Machine-learning estimates, not calculations

Calculations on body-centered tetragonal Pa(110) with a cubic ZrB12(100) overlayer with ML-estimated r2SCAN+rVV10 yield a work of separation of 4.4 J/m².

Calculations on P-6m2 TaN(10-10) on Pn-3m Ag2O(100) with ML-estimated r2SCAN+rVV10 (remark: this method failed a lab check: work of separation) yield a work of separation of 1.74 J/m².

Calculations on cubic CdSe(111)A with a B32 LiGa(111) overlayer with ML-estimated r2SCAN+rVV10 (remark: this method failed a lab check: work of separation) yield a work of separation of 1.11 J/m².

Calculations on hexagonal MoS2(0001) with an orthorhombic Ti3B4(001) overlayer with ML-estimated r2SCAN+rVV10 (remark: this method failed a lab check: work of separation) yield a work of separation of 1.48 J/m².

Calculations on Cu(001) on AlF3(01−12) (rhombohedral trifluoride structure) with ML-estimated r2SCAN+rVV10 (remark: this method failed a lab check: a work of adhesion's change between two substrates) yield a work of separation of 0.38 J/m².

With ML-estimated r2SCAN+rVV10, we obtain for cubic CsF(100) with a L12 NbRh3(100) overlayer (remark: this method failed a lab check: work of separation) a work of separation of 0.58 J/m².

With ML-estimated r2SCAN+rVV10, we obtain for Ir(111) on Al-terminated Ti2AlN(0001) (211 MAX structure) (remark: this method has passed no lab check, and failed one on pairs that react) a work of separation of 4.81 J/m².

Calculations on Fm-3m KF(100) on F-43m ScPtSb(110) with ML-estimated r2SCAN+rVV10 yield a work of separation of 0.61 J/m².